ML-r2SCAN meta-GGA predicts that S2Al9 in P21/c has a ρλ along the worst axis of 22.4 ×10⁻¹⁶ Ω m².
ML-r²SCAN+rVV10 gives Ni3TeSe3 in P21/m a ρλ along the worst axis of 25.2 ×10⁻¹⁶ Ω m².
ML-r2SCAN meta-GGA predicts that Na2YAl6 in P6/mmm has a ρλ along the worst axis of 25.6 ×10⁻¹⁶ Ω m².
ML-r2SCAN meta-GGA gives Y2Pt3ZnSn4 in P-4m2 a ρλ along the worst axis of 25.7 ×10⁻¹⁶ Ω m².
ML-r2SCAN meta-GGA predicts that NiAu6Zn5 in Immm has a ρλ along the worst axis of 11.8 ×10⁻¹⁶ Ω m².
ML-r2SCAN meta-GGA predicts that RhPt5 in Cm has a ρλ along the worst axis of 7.3 ×10⁻¹⁶ Ω m².
ML-r2SCAN meta-GGA gives Sc2Ru3Rh in P63/mmc a ρλ along the worst axis of 16.3 ×10⁻¹⁶ Ω m².
ML-r2SCAN meta-GGA gives Ta14BaSn in P4/mmm a ρλ along the worst axis of 24.6 ×10⁻¹⁶ Ω m².
ML-r2SCAN meta-GGA gives Zr7Ga32Ni in P-3m1 a ρλ along the worst axis of 33.3 ×10⁻¹⁶ Ω m².
ML-r2SCAN meta-GGA predicts that CaCoRh2C in P4/mmm has a ρλ along the worst axis of 25.7 ×10⁻¹⁶ Ω m².
ML-r2SCAN meta-GGA gives ScMnCu4Zn2 in P4/mmm a ρλ along the worst axis of 15.7 ×10⁻¹⁶ Ω m².
ML-r2SCAN meta-GGA predicts that FrCuMnSe3 in P1 has a ρλ along the worst axis of 245 ×10⁻¹⁶ Ω m².